Machine-learning estimates, not calculations

P6₃/mmc CuAlO₂(101̄0)/I4̄2d CdSiAs₂(110) | ML-estimated r2SCAN+rVV10 | work of separation W_sep 0.6 J/m^2
P4/mmm FeNi(001) on Cmc21 Si2N2O(100) | ML-estimated r2SCAN+rVV10 (remark: this method failed a lab check: work of separation) | work of separation W_sep 2.72 J/m^2
Cmcm Sr₃Sn₂O₇(100)/P4/nmm SrHBr(001) | ML-estimated r2SCAN+rVV10 | work of separation W_sep 0.43 J/m^2
P3̄m1 Ge₂As₂Te₅(0001)/P3̄m1 SrMg₂Bi₂(0001) | ML-estimated r2SCAN+rVV10 | work of separation W_sep 0.51 J/m^2
I4/mmm NbGa₃(101)/P6₃/mmc Li₃P(0001) | ML-estimated r2SCAN+rVV10 (remark: this method failed a lab check: work of separation) | work of separation W_sep 1.34 J/m^2
P6/mmm YbSi₂(101̄1)/Pm3̄m MgAu(110) | ML-estimated r2SCAN+rVV10 | work of separation W_sep 1.5 J/m^2
Fm3̄m Cu(111)/P2₁/c Co₂Al₉(101) | ML-estimated r2SCAN+rVV10 | work of separation W_sep 2.98 J/m^2
Fm-3m HfB12(110) on I4/mcm Fe2B(001) | ML-estimated r2SCAN+rVV10 | work of separation W_sep 4.75 J/m^2